Estimated by a model fitted to DFT

formula & functional & remark & work of separation per unit area [J m⁻²] \\
\hline
CsCl-type SmRh (100)/antifluorite Ir$_2$P (111) & ML-predicted r2SCAN+rVV10 & - & 4.2 \\
cubic ZrRh$_3$ (100)/cubic ZnAl$_2$O$_4$ (100) & ML-predicted r2SCAN+rVV10 & this method failed a lab check: work of separation & 3.1 \\
orthorhombic PtSi (011)/trigonal SnSe$_2$ (0001) & ML-predicted r2SCAN+rVV10 & this method failed a lab check: work of separation & 0.9 \\
P42/mnm CrO2(110) on I-42d CuGaS2(101) & ML-predicted r2SCAN+rVV10 & this method failed a lab check: work of separation & 0.9 \\
C2/m CuAl(10-1) on R-3m Y2C(10-14) & ML-predicted r2SCAN+rVV10 & - & 2.5 \\
tetragonal TaMoN (001)/trigonal CaO$_2$H$_2$ (0001) & ML-predicted r2SCAN+rVV10 & this method failed a lab check: work of separation & 0.6 \\
Pm-3m TmIn3(100) on Fm-3m LaN(100) & ML-predicted r2SCAN+rVV10 & this method failed a lab check: work of separation & 1.3 \\
tetragonal Ti$_3$Ge (101)/wurtzite-derived Zn$_2$PN$_3$ (100) & ML-predicted r2SCAN+rVV10 & this method failed a lab check: work of separation & 3 \\
Pmmn TaNi3(001) on Fm-3m Pb(111) & ML-predicted r2SCAN+rVV10 & - & 2.6 \\
hexagonal MnBi (10$\bar{1}$0)/cubic SrCl$_2$ (111) & ML-predicted r2SCAN+rVV10 & this method failed a lab check: work of separation & 0.4 \\
Pm-3n V3Si(100) on R-3m AgScO2(01-12) & ML-predicted r2SCAN+rVV10 & this method failed a lab check: work of separation & 2.2 \\
orthorhombic Ir$_2$Si (001)/rhombohedral RbTmO$_2$ (10$\bar{1}$1) & ML-predicted r2SCAN+rVV10 & this method failed a lab check: work of separation & 0.9 \\